Machine-learning estimates, not calculations

Crystal	Symmetry	Case	Theory	Result
diamond cubic Si	Fd-3m	interstitial Cr next to interstitial Li	ML-predicted HSE	E_bind (energy released on pairing) for (Cr_i–Li_i)^• formed from Cr_i^× + Li_i^• 0.34 eV
ferroelectric orthorhombic HfO2	-	vacancy–Ni defect pair (V_Hf–Ni_i)	estimated HSE	E_bind (energy released on pairing) for (V_Hf–Ni_i)′ formed from V_Hf′′ + Ni_i^• 4.42 eV
ordered Hf0.5Zr0.5O2	Pc, monoclinic	Be–Cd defect pair (Be_Hf–Cd_Zr), ordered alloy	ML-estimated HSE	E_bind (energy released on pairing) for (Be_Hf–Cd_Zr)^× formed from Be_Hf^× + Cd_Zr^× 1.57 eV
θ-Al2O3	C2/m, monoclinic	F–Sc defect pair (F_O–Sc_Al)	ML-estimated HSE	E_bind (energy released on pairing) for Fermi level at the valence band maximum 0.16 eV
hexagonal GaN	-	Re–Re defect pair (Re_Ga–Re_Ga)	ML-predicted HSE	E_bind (energy released on pairing) for (Re_Ga–Re_Ga)^•• formed from Re_Ga^• + Re_Ga^• 0.3 eV
wurtzite AlN	P63mc	B on Al's site next to Sn on Al's site	surrogate HSE	E_bind (energy released on pairing) for (B_Al–Sn_Al)′ formed from B_Al^× + Sn_Al′ 0.72 eV
low quartz (SiO2)	-	C–Se defect pair (C_Si–Se_O)	ML-HSE	E_bind (energy released on pairing) for Fermi level in the middle of the gap 1.14 eV